## CdMg4Te4Se in Imm2, Cd-on-Mg antisite defect (CdMg), at the allowed chemical potentials that minimize its formation energy
ML-r2SCAN+rVV10 with HSE06 band edges results
remark: further charges may be stable
defect formation energy with EF halfway between the VBM and CBM: -0.01 eV

## C13H22SSi2 in P-1
ML-r2SCAN results
direction-averaged phonon thermal conductivity of the isotopically pure crystal at 300 K from the Boltzmann transport equation with r2SCAN: 1.31 W/mK